Rough figures, taken from calculations and perturbed at random.

At the approximate HSE06 level, the interface segregation energy with respect to a bulk-like site in GaN for P replacing N at the interface between Al0.25Ga0.75N and the GaN(0001) substrate (2.85 × 10¹⁴ atoms per square centimeter) is about 0.0 eV.
In approximate HSE06, the interface segregation energy with respect to a bulk-like site in GaAs associated with interfacial Ge occupying Ga or In lattice sites in the In0.25Ga0.75As/GaAs(001) heterostructure (1.56 × 10¹⁴ atoms per square centimeter) is about -0.1 eV.
In approximate r²SCAN, the interface segregation energy E_seg with respect to bulk Ge associated with Tl_Ge or Tl_Si at the Ge/Si(001) interface (1.69 × 10¹⁴ atoms per square centimeter) is about 0.08 eV.
Q: What is the approximate r²SCAN interface segregation energy with respect to a bulk-like site in Si0.75Ge0.25 for As replacing Ge or Si at the interface between Si0.75Ge0.25 and the Si(110) substrate (0.6 × 10¹⁴ atoms per square centimeter) (remark: the alloy is an ordered stand-in)? A: 0.00 eV.
For interfacial In occupying Al or Ga lattice sites in the Al0.25Ga0.75N/GaN(0001) heterostructure (2.85 × 10¹⁴ atoms per square centimeter), the approximate HSE06 interface segregation energy with respect to a bulk-like site in Al0.25Ga0.75N is -0.02 eV.
As for the copper interstitial at the interface between In0.25Ga0.75N and the GaN(0001) substrate (0.95 × 10¹⁴ atoms per square centimeter), the interface segregation energy with respect to a bulk-like site in In0.25Ga0.75N with approximate r²SCAN comes out at -0.01 eV.
The interface segregation energy E_seg with respect to bulk Si obtained with approximate r²SCAN for As replacing Ge or Si at the interface between Si0.5Ge0.5 and the Si(001) substrate (0.84 × 10¹⁴ atoms per square centimeter) (remark: the alloy is an ordered stand-in) is 0.0 eV.
